Sr8Mg21Al4P12Pt7 (space group Cmmm)
functional: ML-r²SCAN
bare plasma frequency ωpl: 2.27 eV

La6Rh3Pt (space group P21/m, No. 11)
functional: ML-r²SCAN
predicted bandgap: 0.00 eV

Ti3Mn3Co6Ag14Sb8 (space group P-4, No. 81)
functional: ML-r²SCAN
predicted bandgap: 0.00 eV

Ta12WO33 (space group C2, No. 5)
functional: ML-r²SCAN
ΔHf: -3.05 eV/atom

RuAl(110) deposited on orthorhombic perovskite-type SrHfO3(001)
functional: ML-r2SCAN+rVV10 with HSE06 band edges
barrier height ΦBn: 2.07 eV

ScCu4P2 (space group P42/mnm, No. 136), (211) face
functional: ML-RPBE
H adsorption energy (RPBE): -0.32 eV

KGd(SO4)2·H2O (space group P21/c, No. 14)
functional: ML-r²SCAN
low-frequency dielectric constant: 7.2

Ni2B deposited on CdTe(110)
functional: ML-r²SCAN
areal energy density of the interface: 1.42 J m⁻²